Surrogate-model predictions

With estimated r2SCAN+rVV10, we obtain for the orthorhombic SrRuO₃(010)/cubic ScPt₃(110) interface a work of separation of 2.92 J m⁻².